{"formula": "Ba3CoN3", "sg": "P6_3/m", "xc": "ML-r²SCAN", "pressure coefficient of the band gap dE_g/dP [meV/GPa]": -10}
{"formula": "Mn2SnGaSe4", "sg": "I-42m", "xc": "ML-r²SCAN", "pressure coefficient of the band gap dE_g/dP [meV/GPa]": -47}
{"formula": "Ba2CrSO6", "sg": "I4/mmm", "xc": "ML-r2SCAN+U", "pressure coefficient of the band gap dE_g/dP [meV/GPa]": -41}
{"formula": "Yb(OH)2Cl", "sg": "P2_1/m", "xc": "ML-r²SCAN", "pressure coefficient of the band gap dE_g/dP [meV/GPa]": 24}
{"formula": "KPa3O8", "sg": "P2_1/m", "xc": "ML-r²SCAN", "pressure coefficient of the band gap dE_g/dP [meV/GPa]": 2}
{"formula": "Sr3Ho4O9", "sg": "I422", "xc": "ML-r²SCAN", "remark": "4f levels left out", "pressure coefficient of the band gap dE_g/dP [meV/GPa]": 26}
{"formula": "Ba2TeO5", "sg": "P1", "xc": "ML-r²SCAN", "pressure coefficient of the band gap dE_g/dP [meV/GPa]": 34}
{"formula": "C24H24SrN6O8W2", "sg": "P-1", "xc": "ML-r2SCAN+rVV10", "pressure coefficient of the band gap dE_g/dP [meV/GPa]": -84}
{"formula": "Mg2GdMoO6", "sg": "C2/m", "xc": "ML-r2SCAN+U", "pressure coefficient of the band gap dE_g/dP [meV/GPa]": -4}
{"formula": "La2Te3", "sg": "I212121", "xc": "ML-r2SCAN+rVV10", "pressure coefficient of the band gap dE_g/dP [meV/GPa]": -55}
{"formula": "BaTi2O2N2", "sg": "Pbcn", "xc": "ML-r²SCAN", "pressure coefficient of the band gap dE_g/dP [meV/GPa]": 2}
{"formula": "MgCd2As2", "sg": "R-3m", "xc": "ML-r²SCAN", "pressure coefficient of the band gap dE_g/dP [meV/GPa]": 39}
{"formula": "LiSnO(AsO4)", "sg": "C2/c", "xc": "ML-r²SCAN", "pressure coefficient of the band gap dE_g/dP [meV/GPa]": 55}
{"formula": "PrTiO2N", "sg": "I2_12_12_1", "xc": "ML-r²SCAN", "remark": "4f levels left out", "pressure coefficient of the band gap dE_g/dP [meV/GPa]": 2}
{"formula": "BaNi(PO4)2", "sg": "C2/m", "xc": "ML-r2SCAN+U", "pressure coefficient of the band gap dE_g/dP [meV/GPa]": 27}
{"formula": "C18H14I4N2O6", "sg": "P-1", "xc": "ML-r2SCAN+rVV10", "pressure coefficient of the band gap dE_g/dP [meV/GPa]": -119}